Output of a DFT surrogate for materials that may not exist:

ML-r2SCAN meta-GGA predicts that YRhIn5 (P4/mmm) has an avg. Im ε_inter for λ from 800 to 2500 nm of 28.3.
ML-r2SCAN meta-GGA gives CuNiO (P4/nmm, No. 129) an avg. Im ε_inter for λ from 800 to 2500 nm of 16.3.